Estimates, from a fitted model

ML-estimated static relative permittivity
aluminum monosulfide (AlS) [#194], 8.6
K2.96Na0.04Sb, 9.7
IrCrNaO₅, 10.4
Eu₀.₉Ba₀.₁O, 26.5
NbTiYbO₆, 27.2
Ti₄Zn₃CaO₁₂, 133
TiK₂S₃, 14.5
V₂AlEuO₈, 10.5